Note: every value here is a machine-learned estimate of the named method's result; none was calculated or measured. Some random noise has been added.

Note that the ML-estimated HSE06 pair binding energy (energy of the isolated neutral defects minus that of the neutral pair) for the 1NN complex of interstitial Al with substitutional Bi on the B site in BN (P63/mmc) is 5.1 eV.
In the case of a complex of one Al atom in an interstitial position and the Sb-on-O substitution at nearest-neighbour separation in θ-Al2O3, the neutral-state binding energy from ML-estimated HSE06 is about 3.87 eV.
Within ML-estimated HSE06, the pair binding energy for the C-on-B substitution and substitutional N on the As site in adjacent positions in the zinc-blende BAs lattice (remark: all defects neutral) comes to 0.8 eV.
The binding energy that ML-estimated HSE06 assigns to one Sn atom in place of a host Si atom and a vacant Si site side by side in orthorhombic Si2N2O (remark: all defects neutral) is 3.0 eV.
System: LaAlO3 (R-3c) containing O at an interstitial site and the Ti_Al substitutional defect as nearest neighbours; functional: ML-estimated HSE06; binding energy (drop in energy from two distant neutral defects to one neutral pair): about 3.43 eV.
Based on ML-estimated HSE06, the neutral-pair binding energy for one Si atom in place of a host O atom as a nearest neighbour of Fe on the Y sublattice in bixbyite Y2O3 is estimated at 3.2 eV.
The ML-estimated HSE06 value of the pair binding energy (neutral charge states, negative if unbound) for C substituting for Te paired with one Ta atom in an interstitial position at nearest-neighbour distance in zinc-blende ZnTe is 3.03 eV.
